| Compound | Theory | Remark | Gate threshold voltage shift [V] |
|---|---|---|---|
| a-SiO2/a-HfO2 interface with V–Ga oxide interlayer (cation ratio 75:25) | ML-r2SCAN | a learned potential made the glass; this method failed a lab check; the HfO2 is largely crystalline | -0.105 |